Output of a DFT surrogate for known or invented materials (not simulated directly)

We ran ML-r²SCAN on PtPd7Bi16Mg42Hf6 (P-62m) and found that its single-crystal elastic constant C11 is 98 GPa.

When Zn2Al2Mg5Ba2 (P1) is calculated with ML-r²SCAN, the single-crystal elastic constant C11 is 59 GPa.

We ran ML-r²SCAN on MoYTe2 (Pnma) and found that its single-crystal elastic constant C11 is 103 GPa.

When Pr2ScTi4N8 (Fmmm) is calculated with ML-r²SCAN, the single-crystal elastic constant C11 is 369 GPa.

When Ta3N2 (R-3c) is calculated with ML-r²SCAN, the single-crystal elastic constant C11 is 515 GPa.

We ran ML-r²SCAN on RhMnBaO6 (P312) and found that its single-crystal elastic constant C11 is 201 GPa.

We ran ML-r²SCAN on In2Zn4Ba3 (C2/m) and found that its single-crystal elastic constant C11 is 49 GPa.

We ran ML-r2SCAN+rVV10 on AuAgLu4Se2 (P2/m) and found that its single-crystal elastic constant C11 is 124 GPa.

When SnMoFe2 (Cmcm) is calculated with ML-r²SCAN, the single-crystal elastic constant C11 is 242 GPa.

We ran ML-r²SCAN on IrRhCoNb (P1) and found that its single-crystal elastic constant C11 is 407 GPa.

We ran ML-r²SCAN on ScInS2F2 (P4mm) and found that its single-crystal elastic constant C11 is 173 GPa.

When CoRhBaCa (Amm2) is calculated with ML-r²SCAN, the single-crystal elastic constant C11 is 67 GPa.

When SnPt7Sb2 (I4/mmm) is calculated with ML-r²SCAN, the single-crystal elastic constant C11 is 238 GPa.

When ZnAu2Mg4 (R-3m) is calculated with ML-r²SCAN, the single-crystal elastic constant C11 is 108 GPa.

When ZnPd2Cr (P4/mmm) is calculated with ML-r²SCAN, the single-crystal elastic constant C11 is 220 GPa.

We ran ML-r²SCAN on NaZr6Sb2 (P-62m) and found that its single-crystal elastic constant C11 is 166 GPa.